Machine-learning estimates, not calculations

According to ML-r2SCAN+rVV10, hexagonal GaN (0001)A with a GaS (0001) overlayer has a work of separation (WoS) of 0.76 J m-2.
At the ML-r2SCAN+rVV10 level, Fm-3m Rh2P(110) on Pm-3m ScPt3(111) shows a work of separation (WoS) of 3.28 J m-2.
According to ML-r2SCAN+rVV10, Ge (110) with an IrO2 (100) overlayer (remark: this method failed a lab check: work of separation) has a work of separation (WoS) of 2.49 J m-2.
According to ML-r2SCAN+rVV10, CaTiO3 (100) with a CuGaTe2 (110) overlayer has a work of separation (WoS) of 0.38 J m-2.
According to ML-r2SCAN+rVV10, BaMoO3 (110) with a PdCoO2 (01-15) overlayer has a work of separation (WoS) of 1.53 J m-2.
According to ML-r2SCAN+rVV10, Fm-3m Ag(100) on I4/mmm XeF2(101) (remark: this method failed a lab check: work of separation) has a work of separation (WoS) of 1.89 J m-2.
At the ML-r2SCAN+rVV10 level, LaPb3 (100) with a NbAs (001) overlayer shows a work of separation (WoS) of 2.86 J m-2.
According to ML-r2SCAN+rVV10, InP (111)B with a Zr5Si3 (0001) overlayer (remark: this method failed a lab check: work of separation) has a work of separation (WoS) of 3.02 J m-2.
At the ML-r2SCAN+rVV10 level, Sr2Ru3O10 (10-1) with a WN (10-10) overlayer shows a work of separation (WoS) of 1.94 J m-2.
At the ML-r2SCAN+rVV10 level, In (101) with a CoGa3 (111) overlayer shows a work of separation (WoS) of 1.51 J m-2.
According to ML-r2SCAN+rVV10, MgCN2 (01-12) with a NiSi (011) overlayer (remark: this method failed a lab check: work of separation) has a work of separation (WoS) of 0.92 J m-2.
According to ML-r2SCAN+rVV10, polar orthorhombic ZrO2 (110) with a ZnP2 (001) overlayer has a work of separation (WoS) of 1.2 J m-2.